Learned estimates of DFT results for real and hypothetical materials:

Q: What does ML-HSE06 hybrid DFT give for Er on Ra's site in RaO (Fm-3m) (remark: further charges may be stable; 4f levels left out)?
A: The donor level (0/+1) above E_v is 3.10 eV.

Q: What does ML-HSE06 hybrid DFT give for Cl on O's site in Ba2ScTaO6 (Fm-3m) (remark: further charges may be stable)?
A: The donor level (0/+1) above E_v is 4.60 eV.

Q: What does ML-r2SCAN with HSE06 band edges give for zinc-site copper (CuZn) in zinc carbonate (ZnCO₃) (R3̄c, rhombohedral) (remark: further charges may be stable)?
A: The donor level (0/+1) above E_v is 1.03 eV.

Task: estimate the ML-r2SCAN with HSE06 band edges result for an oxygen vacancy (VO) in Cu₂ZrO₅ (P2₁/c, monoclinic) (remark: further charges may be stable).
Answer: donor level (0/+1) above E_v 1.41 eV

Task: estimate the ML-HSE06 hybrid DFT result for oxygen-site fluorine (FO) in cesium scandium molybdate (CsScMo₂O₈) (P3̄m1, trigonal) (remark: further charges may be stable).
Answer: donor level (0/+1) above E_v 3.95 eV

Task: estimate the ML-HSE06 hybrid DFT result for interstitial Be in BeMo3Se4 (P1) (remark: further charges may be stable).
Answer: donor level (0/+1) above E_v 1.23 eV

Task: estimate the ML-DD-RSH-CAM result for interstitial hydrogen (Hᵢ) in Sc₆WO₁₂ (R3̄, rhombohedral) (remark: further charges may be stable).
Answer: donor level (0/+1) above E_v 4.38 eV

Task: estimate the ML-r2SCAN with HSE06 band edges result for Re on V's site in LaVO4 (I41/amd) (remark: further charges may be stable).
Answer: donor level (0/+1) above E_v 3.58 eV

Q: What does ML-r2SCAN with HSE06 band edges give for Ga on Zn's site in Mg2Zn3SeS4 (I-4m2) (remark: further charges may be stable)?
A: The donor level (0/+1) above E_v is 3.29 eV.

Q: What does ML-HSE06 hybrid DFT give for oxygen-site chlorine (ClO) in Ca₂Gd₂O₅ (P6₃/mmc, hexagonal) (remark: further charges may be stable)?
A: The donor level (0/+1) above E_v is 4.38 eV.

Q: What does ML-DD-RSH-CAM give for barium-site potassium (KBa) in BaSc₂Si₃O₁₀ (P2₁/m, monoclinic) (remark: further charges may be stable)?
A: The donor level (0/+1) above E_v is 0.98 eV.

Task: estimate the ML-HSE06 hybrid DFT result for Sm on Al's site in CoAlO3 (P63/mmc) (remark: further charges may be stable; 4f levels left out).
Answer: donor level (0/+1) above E_v 0.49 eV

Q: What does ML-HSE06 hybrid DFT give for oxygen-site sulfur (SO) in beryllium oxide (BeO) (P4₂/mnm, tetragonal) (remark: further charges may be stable)?
A: The donor level (0/+1) above E_v is 1.62 eV.

Task: estimate the ML-DD-RSH-CAM result for silicon-site tin (SnSi) in scandium oxyorthosilicate (Sc₂SiO₅) (I4₁/amd, tetragonal) (remark: further charges may be stable).
Answer: donor level (0/+1) above E_v 1.92 eV

Task: estimate the ML-r2SCAN+rVV10 with HSE06 band edges result for a hydrogen vacancy (VH) in CsPH₄C₆O₃ (P2₁/c, monoclinic) (remark: further charges may be stable).
Answer: donor level (0/+1) above E_v 1.83 eV

Task: estimate the ML-HSE06 hybrid DFT result for sodium-site calcium (CaNa) in NaSmSe₂ (R3̄m, rhombohedral) (remark: further charges may be stable; 4f levels left out).
Answer: donor level (0/+1) above E_v 2.51 eV